Calculated results with some random noise added

According to approximate HSE06, C on O's site next to Si on Hf's site in HfO2 in Pca21 has a transition level above valence band (+2/+1) of 3.03 eV.
At the approximate HSE06 level, Zn on Ga's site next to a vacancy of Ga in β-Ga2O3 in C2/m (remark: Zn_Ga–v_Ga can rearrange into a lower defect; v_Ga can rearrange into a lower defect) shows a binding energy (positive if they attract) (between neutral defects) of 0.77 eV.